crystal & space group & theory & elastic constant C$_{66}$ [GPa] \\
\hline
C$_{14}$H$_{8}$S$_{4}$ & Cc & ML-r²SCAN+rVV10 & 6 \\